Machine-learning estimates, not calculations

With ML-r2SCAN+rVV10, we obtain for the TiGa₃(112)/YScO₃(110) interface (remark: this method failed a lab check: work of separation) a work of separation per unit area of 1.57 J/m².
Calculations on Zr(0001) on SiO2(111) (α-cristobalite structure) with ML-r2SCAN+rVV10 (remark: this method failed a lab check: a work of adhesion's change between two substrates) yield an interface separation energy of 2.22 J/m².
With ML-r2SCAN+rVV10, we obtain for the Cu₃Al(021)/LaMg₂(111) interface a work of separation per unit area of 2.34 J/m².
Calculations on the Zr₅Al₃C(10-10)/YGa₂(10-11) interface with ML-r2SCAN+rVV10 yield a work of separation per unit area of 2.39 J/m².
Calculations on the ZrSiS(001)/cubic GaN(100) interface with ML-r2SCAN+rVV10 (remark: this method failed a lab check: work of separation) yield a work of separation per unit area of 1.42 J/m².
Calculations on the Nd₂O₂S(0001)/hexagonal BN(0001) interface with ML-r2SCAN+rVV10 yield a work of separation per unit area of 0.26 J/m².
With ML-r2SCAN+rVV10, we obtain for the V₂C(110)/TbZn(100) interface a work of separation per unit area of 3.69 J/m².
With ML-r2SCAN+rVV10, we obtain for C2/m CoGe(100) on Pbcn MgNb2O6(110) (remark: this method failed a lab check: work of separation) a work of separation per unit area of 0.98 J/m².
Calculations on Ir(111)/YVO₄(100) with ML-r2SCAN+rVV10 (remark: this method failed a lab check: a work of adhesion's change between two substrates) yield an interface separation energy of 0.99 J/m².
Calculations on the TmMg(100)/monoclinic Ga₂O₃(100) interface with ML-r2SCAN+rVV10 (remark: this method failed a lab check: work of separation) yield a work of separation per unit area of 2.12 J/m².
Calculations on the NiAl(111)/Co₂Si(101) interface with ML-r2SCAN+rVV10 yield a work of separation per unit area of 4.31 J/m².
Calculations on the PtSe₂(0001)/TmTl(100) interface with ML-r2SCAN+rVV10 yield a work of separation per unit area of 2.59 J/m².